# Output of a DFT surrogate for known or invented materials

crystal & space group & functional & remark & result \\
\hline
CaPd$_2$B$_3$(11$\bar{2}$0) surface & #191 & ML-RPBE & - & E$_{ads}$ of CO (RPBE) -1.31 eV \\
GaAs/In0.0625Al0.3125Ga0.625Sb on Al0.75Ga0.25Sb(001) & - & ML-HSE06 with spin–orbit coupling & this method failed a lab check & valence band offset ΔE$_v$ (positive if lower in In$_{0.0625}$Al$_{0.3125}$Ga$_{0.625}$Sb) -0.07 eV \\
InGa$_2$Ge$_3$ & #40 & ML-DFT (r2SCAN) & - & bulk resistivity at room temperature 40.8 μΩ cm \\
CaHg2Sb6S12 & I4/m & ML-hybrid DFT (HSE06) & - & predicted band-gap energy 1.75 eV \\